Throughout this document, values are a machine-learned model's estimates of what the named functional would produce, not calculations or measurements. Some random noise has been added.

Estimated bulk-to-interface segregation energy for the Pd_i defect at the boundary between SiGe (100) and a film of V₅Si₃ (relaxed from COD 1539602) (remark: an idealized interface) (ML-r2SCAN): -2.15 eV.
This section concerns the Nb–Sr complex (Nb_{i}–Sr_{Ge}) in zinc-blende SiGe (compositionally ordered alloy), whose pairing energy (isolated defects minus complex) for neutral pair from neutral constituents in ML-HSE06 is about 2.5 eV.
For Au substituting for B adjacent to Co substituting for B in cubic BAs, we find the ML-HSE06 binding energy (positive if they attract) (between neutral defects) to be about 0.8 eV.
Estimated segregation energy for the S_Ge substitutional defect at the Ge (100) face beneath a layer of Ir (remark: an idealized interface) (ML-r2SCAN): -2.6 eV.
With exchange and correlation described by ML-HSE06, the binding energy E_b (energy released on pairing) for neutral defects for the silver-titanium pair (Ag_{i}–Ti_{i}) in Ge is 0.92 eV.
Question: For interstitial manganese paired with interstitial titanium in θ-Al2O3, what is the binding energy Eb (neutral defects, > 0 is attractive) in ML-HSE06? Answer: about 2.3 eV.
Using ML-r2SCAN, we find that the interface segregation energy (lowest-energy interface site minus semiconductor bulk site) for one Sc atom in an interstitial position at the boundary between SiGe (100) and a film of LaRh₂ (remark: an idealized interface) is -2.2 eV.
In this work, the pairwise binding energy for an adsorbed F atom directly beside an adsorbed Au atom in single-layer MoSe₂ (remark: all defects neutral) at the ML-HSE06 level is 2.9 eV.
